Approximate values from a learned model for materials that may not exist (not calculations)

[ML-r2SCAN with HSE06's shift] amorphous C57Mg25Ga18 oxide (remark: a learned potential made the glass; this method failed a lab check): estimated optical band gap (Tauc) = 5.72 eV
[ML-r2SCAN with HSE06's shift] a-Mg₅₂Ta₃₃S₁₅ (remark: a learned potential made the glass; this method failed a lab check): estimated optical band gap (Tauc) = 2.47 eV
[ML-r2SCAN with HSE06's shift] amorphous As19Si8Ag11Se62 (remark: a learned potential made the glass; this method failed a lab check): estimated optical band gap (Tauc) = 1.34 eV
[ML-r2SCAN with HSE06's shift] a-Sr₁₀As₇S₈₃ (remark: a learned potential made the glass; this method failed a lab check): estimated optical band gap (Tauc) = 2.35 eV
[ML-r2SCAN with HSE06's shift] a-(ZrO₂)₀.₄₅₈(MgO)₀.₄₂₅(Y₂O₃)₀.₁₁₇ (remark: a learned potential made the glass; this method failed a lab check): estimated optical band gap (Tauc) = 5.32 eV
[ML-r2SCAN with HSE06's shift] a-Ge₁₅As₄₁Se₄₄ (remark: a learned potential made the glass; this method failed a lab check): estimated optical band gap (Tauc) = 1.33 eV
[ML-r2SCAN with HSE06's shift] amorphous Si23Se42S24P11 (remark: a learned potential made the glass; this method failed a lab check): estimated optical band gap (Tauc) = 2.34 eV
[ML-r2SCAN with HSE06's shift] amorphous B45K36Ga19 oxide (remark: a learned potential made the glass; this method failed a lab check): estimated optical band gap (Tauc) = 5.26 eV